Surrogate-model predictions

Q: What does ML-estimated r2SCAN+rVV10 give for MAX-phase Ti2AlN(10-10) with a fcc Rh(110) overlayer?
A: The separation work is 3.42 J/m^2.

Task: estimate the ML-estimated r2SCAN+rVV10 result for hexagonal V2AlC(10-10) with a cubic AuZn(100) overlayer.
Answer: separation work 2.2 J/m^2

Task: estimate the ML-estimated r2SCAN+rVV10 result for the TaN-terminated TaN(10−11) (tungsten carbide type)–Pt3Sn(111) interface (remark: this method has passed no lab check, and failed one on pairs that react).
Answer: ideal work of separation (W_sep) 2.84 J/m^2

Task: estimate the ML-estimated r2SCAN+rVV10 result for orthorhombic SrCaSn(001) with a SiO2(101) (P4_12_12) overlayer.
Answer: separation work 2.43 J/m^2

Q: What does ML-estimated r2SCAN+rVV10 give for the CrB-structured YSi(010)–Rh(001) interface (remark: this method has passed no lab check, and failed one on pairs that react)?
A: The ideal work of separation (W_sep) is 3.67 J/m^2.

Task: estimate the ML-estimated r2SCAN+rVV10 result for hexagonal Mo2GaC(0001) with a hexagonal La10Si8O3(10-10) overlayer.
Answer: separation work 3.37 J/m^2

Task: estimate the ML-estimated r2SCAN+rVV10 result for rhombohedral Al2O3(0001) with a hcp Er(0001) overlayer (remark: this method failed a lab check: work of separation).
Answer: separation work 2.06 J/m^2

Task: estimate the ML-estimated r2SCAN+rVV10 result for P-6m2 WC(10-10) on P63/mmc Na3P(0001) (remark: this method failed a lab check: work of separation).
Answer: separation work 1.02 J/m^2

Task: estimate the ML-estimated r2SCAN+rVV10 result for orthorhombic PbZrO3(100) with a cubic ScAl3(110) overlayer (remark: this method failed a lab check: work of separation).
Answer: separation work 1.18 J/m^2

Task: estimate the ML-estimated r2SCAN+rVV10 result for fcc Ag(111) with a tetragonal NbPd3(112) overlayer.
Answer: separation work 3.07 J/m^2

Task: estimate the ML-estimated r2SCAN+rVV10 result for α-GaGeTe(0001) with a hexagonal ScTe(10-10) overlayer (remark: this method failed a lab check: work of separation).
Answer: separation work 0.19 J/m^2

Task: estimate the ML-estimated r2SCAN+rVV10 result for cubic Li3Sb(111) with a hexagonal BaAgP(11-20) overlayer.
Answer: separation work 0.93 J/m^2

Task: estimate the ML-estimated r2SCAN+rVV10 result for Ir(111) on MoSi2(101) (molybdenum disilicide structure) (remark: this method has passed no lab check, and failed one on pairs that react).
Answer: ideal work of separation (W_sep) 4.46 J/m^2

Task: estimate the ML-estimated r2SCAN+rVV10 result for P-3m1 MgBe2N2(0001) on F-43m AlSb(111)A.
Answer: separation work 0.6 J/m^2

Task: estimate the ML-estimated r2SCAN+rVV10 result for P-3m1 Ta2C(01-11) on Pm-3m HfRu(110).
Answer: separation work 3.95 J/m^2

Task: estimate the ML-estimated r2SCAN+rVV10 result for I41/amd Mg2NF(001) on Fm-3m BaS(100).
Answer: separation work 0.59 J/m^2